Rough figures, taken from calculations and perturbed at random

4H-SiC, Mg_Si substitutional defect adjacent to a single Ge atom replacing Si / approximate HSE06 / binding energy evaluated at mid-gap -0.14 eV
anatase TiO2, hydrogen interstitial beside magnesium on the titanium site / approximate HSE06 / fixed-charge binding energy (q = -1) 0.65 eV
silicon, vacancy of Si next to interstitial H / approximate HSE06 / binding energy of the neutral pair 2.79 eV
C [Fd-3m], S at a C site beside O substituting for C / approximate HSE06 (remark: O_C–S_C(-2) has rearranged away from the named sites) / pair binding energy for a Fermi level at the conduction band's bottom 5.85 eV
HfO2 [Pca21], substitutional Al on the Hf sublattice next to a Ta atom occupying a Hf site / approximate HSE06 (remark: the host may rearrange around Al_Hf(+1)) / binding energy (positive if they attract) (Fermi level at the host's own trapped hole's level) -0.27 eV
monoclinic ZrO2, N occupying one O site as a nearest neighbour of the Al-on-Zr substitution / approximate HSE06 (remark: Al_Zr–N_O(+4) has rearranged away from the named sites) / fixed-charge binding energy for Al_Zr(0) + N_O(+4) → Al_Zr–N_O(+4) 3.3 eV
β-Si3N4, substitutional O on the N site next to substitutional Ge on the Si site / approximate HSE06 (remark: the host may rearrange around O_N(-1)) / binding energy associated with Ge_Si(0) + O_N(-1) → Ge_Si–O_N(-1) 2 eV
α-Al2O3, complex of a C_O substitution and Mg on the Al site / approximate HSE06 / energy gain upon C_O(0) + Mg_Al(-1) → C_O–Mg_Al(-1) 0.21 eV
zinc-blende GaAs, O on As's site next to a vacancy of As / approximate HSE06 (remark: O_As–v_As(-2) can rearrange into a lower defect; the host may rearrange around O_As–v_As(-2); O_As–v_As can rearrange into a lower defect; the host may rearrange around O_As(-1); v_As can rearrange into a lower defect) / binding energy (positive if they attract) (Fermi level at the conduction band's bottom) 0.54 eV
bulk 2H-MoS2, Mo vacancy immediately neighbouring Re occupying one Mo site / approximate HSE06 (remark: the donor level of Re_Mo is probably too deep) / neutral complex dissociation energy 1 eV